ordered CuIn0.5Al0.5Te2 (space group I-4), P_Te; an ML model of the study of a defect (r2SCAN+rVV10, against HSE06's band edges) (remark: further charges may be stable); defect's formation energy in mid-gap, under the growth that favours it: 0.52 eV
CsTa3O6(SeO3)2 (space group P-3m1), Ti_Ta, Δμ at the growth limit of lowest defect ΔHf; ML-r2SCAN with HSE06 band edges (remark: further charges may be stable); formation energy with Fermi level in mid gap: 0.40 eV
SrLaMgTaO6 (space group Pc), W_Ta, Δμ at the growth limit of lowest defect ΔHf; ML-r2SCAN with HSE06 band edges (remark: further charges may be stable); formation energy with Fermi level in mid gap: -0.38 eV
LaCuS2 (lanthanum copper sulfide) (space group P21/c), As_S, Δμ at the growth limit of lowest defect ΔHf; ML-r2SCAN with HSE06 band edges (remark: further charges may be stable); formation energy with Fermi level in mid gap: 0.90 eV
Sr2ZnS3 (space group Pnma), Zn on Sr's site, in the growth that favours it most; ML-r2SCAN with HSE06 band edges (remark: further charges may be stable); formation energy with Fermi level in mid gap: 1.14 eV
Dy2O3 (space group P-1), Y on Dy's site, in the growth that favours it most; ML-r2SCAN with HSE06 band edges (remark: further charges may be stable); formation energy with Fermi level in mid gap: 0.03 eV
ZnSe (space group F-43m), interstitial H; an ML model of the study of a defect (r2SCAN, against HSE06's band edges) (remark: further charges may be stable); defect's formation energy in mid-gap, under the growth that favours it: 2.09 eV
BaCuSeF (space group P4/nmm), Mg_Cu, Δμ at the growth limit of lowest defect ΔHf; ML-r2SCAN with HSE06 band edges (remark: further charges may be stable); formation energy with Fermi level in mid gap: 1.79 eV
V2SiTe4 (space group P-1), Si vacancy, in the growth that favours it most; ML-r2SCAN with HSE06 band edges (remark: further charges may be stable); formation energy with Fermi level in mid gap: 1.00 eV
Zn3Be2SiP2Se4 (space group Cm), V_Be, Δμ at the growth limit of lowest defect ΔHf; ML-r2SCAN+rVV10 with HSE06 band edges (remark: further charges may be stable); formation energy with Fermi level in mid gap: 0.89 eV
chalcopyrite silver indium telluride, F_Te, Δμ at the growth limit of lowest defect ΔHf; ML-r2SCAN+rVV10 with HSE06 band edges (remark: further charges may be stable); formation energy with Fermi level in mid gap: 1.61 eV
KTbSe2 (potassium terbium selenide) (space group R-3m), Ba_K, Δμ at the growth limit of lowest defect ΔHf; ML-r2SCAN+rVV10 with HSE06 band edges (remark: further charges may be stable); formation energy with Fermi level in mid gap: -0.84 eV
Sr2Zr3O8 (strontium zirconium oxide) (space group C2/m), Cl_i, Δμ at the growth limit of lowest defect ΔHf; ML-r2SCAN with HSE06 band edges (remark: further charges may be stable); formation energy with Fermi level in mid gap: 2.30 eV
CaIn2HfO6 (space group R3), Na on Ca's site, in the growth that favours it most; ML-r2SCAN with HSE06 band edges (remark: further charges may be stable); formation energy with Fermi level in mid gap: 0.47 eV
Mg2C3 (magnesium sesquicarbide) (space group C2/m), As_C, Δμ at the growth limit of lowest defect ΔHf; ML-r2SCAN with HSE06 band edges (remark: further charges may be stable); formation energy with Fermi level in mid gap: 3.29 eV
In4C3 (indium carbide) (space group I-43d), H_i, Δμ at the growth limit of lowest defect ΔHf; ML-r2SCAN with HSE06 band edges (remark: further charges may be stable); formation energy with Fermi level in mid gap: 0.56 eV
ZnSb2S6 (space group C2/c), V_S, Δμ at the growth limit of lowest defect ΔHf; ML-r2SCAN with HSE06 band edges (remark: further charges may be stable); formation energy with Fermi level in mid gap: 0.76 eV
Cu14Hg7Ge7Ru4Se15S21 (space group P-1), As on Ge's site, in the growth that favours it most; ML-r2SCAN with HSE06 band edges (remark: further charges may be stable); formation energy with Fermi level in mid gap: 0.91 eV
ordered Mg0.8Zn0.2O (space group C2/m), Ga_Zn, Δμ at the growth limit of lowest defect ΔHf; ML-r2SCAN with HSE06 band edges (remark: further charges may be stable); formation energy with Fermi level in mid gap: -0.18 eV
ZnSiAsP (space group Cc), Mg_P, Δμ at the growth limit of lowest defect ΔHf; ML-r2SCAN with HSE06 band edges (remark: further charges may be stable); formation energy with Fermi level in mid gap: 2.62 eV
W18CS35 (space group P3m1), Si_C, Δμ at the growth limit of lowest defect ΔHf; ML-r2SCAN+rVV10 with HSE06 band edges (remark: further charges may be stable); formation energy with Fermi level in mid gap: 1.41 eV
ordered Sc0.125Ga0.875N (space group Cm), Cu_i; an ML model of the study of a defect (r2SCAN, against HSE06's band edges) (remark: further charges may be stable); defect's formation energy in mid-gap, under the growth that favours it: 3.33 eV
Zr3As3PS14 (space group P63/mmc), S_Zr, Δμ at the growth limit of lowest defect ΔHf; ML-r2SCAN+rVV10 with HSE06 band edges (remark: further charges may be stable); formation energy with Fermi level in mid gap: 1.39 eV
BaO (barium monoxide) (space group P63mc), Cd_i; an ML model of the study of a defect (r2SCAN, against HSE06's band edges) (remark: further charges may be stable); defect's formation energy in mid-gap, under the growth that favours it: 1.95 eV
SnTe (space group Fm-3m), Br on Te's site, in the growth that favours it most; ML-r2SCAN+rVV10 with HSE06 band edges (remark: further charges may be stable); formation energy with Fermi level in mid gap: 0.73 eV
Bi2SiO5 (bismuth metasilicate) (space group Cmc21), Eu_Bi, Δμ at the growth limit of lowest defect ΔHf; ML-r2SCAN with HSE06 band edges (remark: further charges may be stable); formation energy with Fermi level in mid gap: 0.53 eV
Li2Mg3SnS6 (lithium magnesium tin sulfide) (space group C2/m), Sn_Li, Δμ at the growth limit of lowest defect ΔHf; ML-r2SCAN with HSE06 band edges (remark: further charges may be stable); formation energy with Fermi level in mid gap: 0.14 eV
ordered CaZr0.5Ti0.5SiO5 (space group P-1), Nb_Ti, Δμ at the growth limit of lowest defect ΔHf; ML-r2SCAN with HSE06 band edges (remark: further charges may be stable); formation energy with Fermi level in mid gap: -0.62 eV
Y6UO12 (yttrium uranium oxide) (space group R-3), O_i, Δμ at the growth limit of lowest defect ΔHf; ML-r2SCAN with HSE06 band edges (remark: further charges may be stable); formation energy with Fermi level in mid gap: 1.84 eV
BaLa2O4 (space group Pnma), La on Ba's site, in the growth that favours it most; ML-r2SCAN with HSE06 band edges (remark: further charges may be stable); formation energy with Fermi level in mid gap: -1.37 eV
SiZr3O8 (space group P1), C_i; an ML model of the study of a defect (r2SCAN, against HSE06's band edges) (remark: further charges may be stable); defect's formation energy in mid-gap, under the growth that favours it: 3.91 eV
Sc3Ga5O12 (scandium gallium oxide) (space group Ia-3d), Si_Ga, Δμ at the growth limit of lowest defect ΔHf; ML-r2SCAN with HSE06 band edges (remark: further charges may be stable); formation energy with Fermi level in mid gap: -1.18 eV